Approximate values from a learned model for possibly hypothetical materials:

[ML-r2SCAN+rVV10 with HSE06 band edges] Sc3Au3Bi4 (I-43d), Au on the Sc site (remark: further charges may be stable): (0/-1) charge transition level above the VBM = 0.03 eV
[ML-r²SCAN] Y2(SO3)3 (P-1) (remark: without LO-TO splitting): highest optical phonon frequency at Γ = 1122 cm^-1
[ML-r²SCAN] Pb2CdTeS6(11-1) surface (C2/c): IP = 5.30 eV
[ML-r2SCAN+rVV10] a-P3Se86Ta11 (remark: a learned potential made the glass): modulus of elasticity = 15.6 GPa
[ML-r2SCAN+rVV10] Im-3m Li(100) on P4/mmm BaNb4O6(001) (remark: this method failed a lab check): interface separation energy = 1.77 J m⁻²
[ML-r2SCAN+rVV10] Nd3N2SeBr (Pnma): effective mass (holes) = 1.34 mₑ
[ML-r²SCAN] MnInCuAg9Rh2 (P4/mmm): ħω_p = 4.86 eV
[ML-r²SCAN] NaDy2Ti2TlRh2O12 (Pm): effective mass (holes) = 3.3 mₑ
[ML-r2SCAN+rVV10] amorphous Si63P32Al5 oxynitride with 35% N (remark: a learned potential made the glass): material density = 2.64 g/cc
[ML-r²SCAN] CsRb7Au2O (R3m): estimated electronic band gap = 0.00 eV
[ML-r²SCAN] c-BN(001) contacted by VSi2: interfacial energy = 4.16 J m⁻²
[ML-r²SCAN] NaY2Ti2O5S2 (Immm): enthalpy of formation = -3.03 eV per atom
[ML-r2SCAN with HSE06 band edges] Ra2Na6Sr3Li2Cl18 (P-1), O dopant on a Cl site (remark: further charges may be stable): (+1/0) charge transition level above the VBM = 1.63 eV
[ML-r²SCAN] CaRu3B2 (P6/mmm): ħω_p = 4.56 eV
[ML-r2SCAN+rVV10] AgAcS2(203) surface (P4/mmm): IP = 4.60 eV
[ML-r2SCAN+rVV10 and HSE06] Ca5FeSn2BiS12 (R3m): ε∞ = 6.22
[ML-HSE06 + SOC] InAs/In0.375Al0.625As0.8125Sb0.1875 heterojunction grown on InAs(001) (remark: this method failed a lab check): ΔEc (In0.375Al0.625As0.8125Sb0.1875 relative to InAs) = 0.79 eV
[ML-r²SCAN] Y3Ag4Zn2(001) surface (C2/m): E_vac − EF = 3.54 eV
[ML-r²SCAN] Nd14TeMo7WO48 (Cc): enthalpy of formation = -2.99 eV per atom
[an ML model of the study of a defect (r2SCAN, against HSE06's band edges)] Ru2SeS3 (P21), Ni on Ru's site (remark: further charges may be stable): formation energy of the defect with the Fermi level at mid-gap, under growth conditions that favour it = 0.58 eV
[ML-r²SCAN] BaSn2S3 (P-3m1), at 300 K: lattice thermal conductivity without isotope scattering = 0.94 W m-1 K-1
[ML-r2SCAN+rVV10] CuInTe2(110) covered by TiSe2(0001) (remark: this method failed a lab check): interface separation energy = 0.23 J m⁻²
[ML-HSE06 + SOC] Ge0.875Si0.125/ZnS0.5Se0.125Te0.375 heterojunction grown on GaP0.625Sb0.375(001) (remark: this method failed a lab check): ΔEv (Si0.125Ge0.875 relative to ZnS0.5Se0.125Te0.375) = 1.04 eV
[ML-r²SCAN] Hg2Zn (P63/mmc): estimated electronic band gap = 0.00 eV